About these data: all values are estimated by a machine-learned model of the named method and are neither calculated nor measured. Some random noise has been added.

In the ML-predicted HSE06 description of one Zn atom adsorbed on the sheet next to substitutional S on the Se site in monolayer MoSe2, the pair stabilization energy (energy saved by combining two neutral defects into a neutral complex) is 1.1 eV.
Q: What is the ML-predicted HSE06 pair binding energy (neutral charge states, negative if unbound) for a defect pair in monolayer MoS2 with the Se_S substitutional defect next to one Sb atom in place of a host S atom? A: 0.1 eV.
The pair stabilization energy (energy saved by combining two neutral defects into a neutral complex) obtained with ML-predicted HSE06 for Nb occupying one Mo site and an adsorbed Pd atom in adjacent positions in the monolayer MoS2 lattice is about 1.69 eV.
With the ML-predicted HSE06 functional, the pair binding energy (neutral charge states, negative if unbound) for one C atom in place of a host O atom in the first coordination shell of the Si-on-Zn substitution in wurtzite ZnO works out to about 2.6 eV.
For the first-neighbour pair formed by Cl occupying one O site and the B interstitial in GeO2 (P3121), we find the ML-predicted HSE06 binding energy (separated minus paired, all defects neutral) to be about -0.1 eV.
For a single Pt atom replacing Cd as a nearest neighbour of one H atom in an interstitial position in CdTe, the ML-predicted HSE06 neutral binding energy (referenced to the two isolated neutral defects, positive if pairing is favoured) is 1.6 eV.
Evaluating the binding energy (energy released when two neutral defects form a neutral pair) for Te at a site normally held by C in the first coordination shell of the Cu interstitial in 3C-SiC with ML-predicted HSE06 gives -0.15 eV.
Our ML-predicted HSE06 estimate of the binding energy (drop in energy from two distant neutral defects to one neutral pair) for a vacant Te site as a nearest neighbour of substitutional Si on the Te site in zinc-blende CdTe is 1.5 eV.
The ML-predicted HSE06 value of the pair binding energy for an extra Cu atom between lattice sites paired with one As atom in place of a host N atom at nearest-neighbour distance in BN (F-43m) (remark: all defects neutral) is 0.46 eV.
As for Fe at a site normally held by Be in the first coordination shell of Cl occupying one O site in wurtzite BeO (remark: all defects neutral), the pairwise binding energy with ML-predicted HSE06 comes out at about 2.3 eV.
[ML-predicted HSE06] The pair binding energy (neutral charge states, negative if unbound) for interstitial S and P substituting for Hf in adjacent positions in the HfSiO4 lattice is 7.1 eV.
The defect binding energy (pair and separate parts all uncharged, positive means bound) that ML-predicted HSE06 assigns to the first-neighbour pair formed by Br occupying one O site and Na at an interstitial site in θ-Al2O3 is -1.08 eV.
Question: For the Ge_Al substitutional defect and the V_Al defect on neighbouring sites in AlAs, what is the pair dissociation energy (energy needed to split the neutral pair into isolated neutral defects) in ML-predicted HSE06? Answer: 2.0 eV.
The short answer is that the ML-predicted HSE06 association energy (energy released on pairing, with all species neutral) for the 1NN complex of the Au interstitial with an extra Na atom between lattice sites in zinc-blende GaAs is 1.4 eV.
ML-predicted HSE06 predicts the defect binding energy (pair and separate parts all uncharged, positive means bound) for monolayer MoS2 containing a single Se atom replacing S and a single Li adatom as nearest neighbours to be 0.6 eV.
